Surrogate-model predictions

tetragonal Zr2Ni(101) on a cubic Nb3Au(100) substrate | ML-r2SCAN+rVV10 | work of separation (WoS) 3.97 J m-2
P63/mmc Ti2InN(0001) on I4/mmm ZrAl3(101) | ML-r2SCAN+rVV10 | work of separation (WoS) 3.76 J m-2
monoclinic NbTe2(20-1) on a monoclinic Ir4Si5(100) substrate | ML-r2SCAN+rVV10 | work of separation (WoS) 1.15 J m-2
hexagonal VP(10-10) on a cubic CoAl(110) substrate | ML-r2SCAN+rVV10 | work of separation (WoS) 2.88 J m-2
cubic Co2FeGa(100) on a cubic BaSnO3(100) substrate | ML-r2SCAN+rVV10 (remark: this method failed a lab check: work of separation) | work of separation (WoS) 2.71 J m-2
cubic Si(111) on a rhombohedral NaErS2(0001) substrate | ML-r2SCAN+rVV10 | work of separation (WoS) 0.8 J m-2
cubic K(110) on an orthorhombic Y3TaO7(100) substrate | ML-r2SCAN+rVV10 (remark: this method failed a lab check: work of separation) | work of separation (WoS) 0.99 J m-2
TiN(001) on Nb2O5(100) (B-type pentoxide structure) | ML-r2SCAN+rVV10 (remark: this method failed a lab check: a work of adhesion's change between two substrates) | interfacial cleavage energy 1.58 J m-2